Estimated by a model fitted to DFT

1. α-Al2O3 (space group R-3c), Ag on Al's site next to Ca on Al's site: surrogate HSE06 hybrid DFT binding energy (positive if they attract) (Ag_Al(-1) + Ca_Al(-1) → Ag_Al–Ca_Al(-2)) 0.05 eV
2. diamond cubic Si (space group Fd-3m), Ag on Si's site next to Au on Si's site: ML-predicted HSE06 hybrid DFT binding energy (positive if they attract) (between neutral defects) 1.72 eV
3. m-ZrO2, Ti_Zr–Zr_i complex: ML-HSE06 hybrid DFT binding energy (positive if they attract) (between neutral defects) 2.07 eV
4. baddeleyite-type HfO2, Mg_Hf–Be_i complex: surrogate HSE06 hybrid DFT binding energy (positive if they attract) (Fermi level at mid-gap) 1.91 eV
5. β-Si3N4, Vac_N–Vac_N complex: surrogate HSE06 hybrid DFT binding energy (positive if they attract) (between neutral defects) 1.67 eV
6. cassiterite (SnO2), Be_Sn–S_O complex: estimated HSE06 hybrid DFT binding energy (positive if they attract) (Be_Sn(-2) + S_O(0) → Be_Sn–S_O(-2)) 0.91 eV
7. β-Ga2O3, Be_Ga–Mo_Ga complex: ML-predicted HSE06 hybrid DFT binding energy (positive if they attract) (Be_Ga(-1) + Mo_Ga(+3) → Be_Ga–Mo_Ga(+2)) 1.4 eV
8. 2H-WS2 (space group P63/mmc, hexagonal), Ag_W–Fe_W complex: ML-HSE06 hybrid DFT binding energy (positive if they attract) (Fermi level at the valence band's top) 0.35 eV
9. 4H-SiC (space group P63mc), Al on C's site next to Ti on Si's site: ML-predicted HSE06 hybrid DFT binding energy (positive if they attract) (Fermi level at the valence band's top) 0.73 eV
10. cubic CaF2, Zr_Ca–F_i complex: ML-predicted HSE06 hybrid DFT binding energy (positive if they attract) (Fermi level at mid-gap) 1.25 eV
11. Ge-I, Al_Ge–O_Ge complex: surrogate HSE06 hybrid DFT binding energy (positive if they attract) (Al_Ge(-1) + O_Ge(+1) → Al_Ge–O_Ge(0)) 1.42 eV
12. wurtzite GaN (space group P63mc), interstitial H next to interstitial Mn: estimated HSE06 hybrid DFT binding energy (positive if they attract) (H_i(-1) + Mn_i(0) → H_i–Mn_i(-1)) 0.71 eV
13. InGaZnO4 (space group P2/m), B on Zn's site next to Ca on In's site, an ordered alloy: ML-predicted HSE06 hybrid DFT binding energy (positive if they attract) (between neutral defects) 3.06 eV
14. cubic Sc2O3 (space group Ia-3), C on O's site next to Cl on O's site: ML-HSE06 hybrid DFT binding energy (positive if they attract) (between neutral defects) 2.65 eV
15. low quartz (SiO2), Fe_Si–O_i complex: estimated HSE06 hybrid DFT binding energy (positive if they attract) (Fermi level at the conduction band's bottom) -1.23 eV
16. rutile GeO2 (space group P42/mnm), P on O's site next to interstitial Na: ML-predicted HSE06 hybrid DFT binding energy (positive if they attract) (P_O(-1) + Na_i(+1) → P_O–Na_i(0)) 0.64 eV